Within ML-r2SCAN, Zn4Ni5Zr (#123) is found to have a reflectance at a wavelength of 650 nm of 64 %.

Within ML-r2SCAN, Zn5Pd6Zr (#65) is found to have a reflectance at a wavelength of 650 nm of 56 %.

Sc3Zr4TaN8 (R-3m) was studied in ML-r2SCAN, where its reflectance at a wavelength of 650 nm equals 92 %.

Within ML-r2SCAN, Si3Ge3Bi2O4 (Pm) is found to have a reflectance at a wavelength of 650 nm of 38 %.

Sc2YAu (P4/mmm) was studied in ML-r2SCAN, where its reflectance at a wavelength of 650 nm equals 54 %.

ScCr2As2 (#127) was studied in ML-r2SCAN, where its reflectance at a wavelength of 650 nm equals 45 %.

Within ML-r2SCAN, Ni2In2Si (P-3m1) is found to have a reflectance at a wavelength of 650 nm of 53 %.

Within ML-r2SCAN, Ga2Pd9Mn (#123) is found to have a reflectance at a wavelength of 650 nm of 59 %.

Within ML-r2SCAN, Sn2Rh6AlAs (R-3m) is found to have a reflectance at a wavelength of 650 nm of 57 %.

Y4P2RhWC3 (#164) was studied in ML-r2SCAN, where its reflectance at a wavelength of 650 nm equals 47 %.

Within ML-r2SCAN, SrPtAlGa (R3m) is found to have a reflectance at a wavelength of 650 nm of 61 %.

Zr5MgZn4 (P4/mmm) was studied in ML-r2SCAN, where its reflectance at a wavelength of 650 nm equals 56 %.